README: all listed values are machine-learned estimates of what the stated method would give and should not be cited as calculations or measurements. Some random noise has been added.

In the ML-predicted HSE06 description of a vacancy of Ga next to In on Ga's site in zinc-blende GaSb (F-43m), the complex binding energy (energy released on pairing) for neutral pair from neutral constituents is about 0.37 eV.
The table lists the ML-predicted HSE06 binding energy (positive = bound) for neutral pair from neutral constituents for the zirconium-titanium pair (Zrᵢ–Tiᵢ) in zincblende gallium(III) arsenide (No. 216) as about 1.11 eV.
The relaxed separation work for TiB(210) (FeB structure) coated with Cr(110), with oxygen at a dose of 5.1e14 cm^-2 at the boundary (remark: not checked against measurements), according to ML-predicted r2SCAN, is 3.5 J/m^2.
Entry for the lanthanum-bismuth pair (La_Zn–Bi_O) in zinc oxide (ZnO): ML-predicted HSE06 binding energy for neutral pair from neutral constituents (positive if bound) = 0.57 eV.
The ML-predicted r2SCAN+rVV10 number for the relaxed separation work of InTaO4(-111) (wolframite structure) coated with Pd(001), with chlorine at 7.0 atoms per nm² at the boundary (remark: this method failed a lab check: a work of adhesion's change between two substrates) is 0.4 J/m^2.
For diamond-cubic Ge (No. 227) containing the sodium interstitial attached to a dopant-vacancy complex of composition AsV, the sequential binding energy (energy with which the preformed neutral cluster holds one further neutral interstitial) at the ML-predicted HSE06 level of theory is 1.3 eV.
Property: interstitial trapping energy; system: the zirconium interstitial bound to the In2V complex in Si-I (remark: all defects neutral); ML-predicted HSE06 value: about 2.1 eV.
At the ML-predicted HSE06 level, the complex binding energy for neutral defects (> 0 is attractive) for the C–Ta complex (C_Ge–Ta_Si) in zinc-blende Si0.5Ge0.5 (ordered alloy) is 1.23 eV.
For NbO(110) (niobium monoxide structure) covered first with 1.31 ML of hydrogen and then with Sn(100) (remark: this method has passed no lab check, and failed one on pairs that react), we find the ML-predicted r2SCAN+rVV10 relaxed work of separation to be about 0.72 J/m^2.
ML-predicted HSE06 pair binding energy for neutral pair from neutral constituents (isolated defects minus complex) for the Se–Hf complex (Se_{C}–Hfᵢ) in zinc-blende silicon carbide: -0.4 eV.
ML-predicted r2SCAN | VPt3 on SiGe(001) with the sulfur-on-Si substitution at the interface (remark: an idealized interface) | minimum segregation energy (interface minus semiconductor interior, at the most favourable site) | -2.1 eV
